crystal; space group; functional; static dielectric constant
SrHf2ZnS6; Pmn21; ML-HSEsol; 24.0
Fe2ZrO5; C2/c; ML-r2SCAN meta-GGA; 32.8
BaLa4Cr4TiO15; P-6m2; ML-r2SCAN+U and HSE06; 29.9
Ba8Hf3Zr5O24; Pm-3m; ML-r2SCAN meta-GGA; 50.4
Li2Ni19Si6O32; R3m; ML-r2SCAN meta-GGA; 9.0
SiP2O7NH3; Pmmn; ML-r2SCAN and HSE06; 5.05
BeSnN2; I-42d; ML-r2SCAN meta-GGA; 11.8
Rb2HgPdCl6; I4/mmm; ML-r2SCAN and r2SCAN+rVV10; 9.4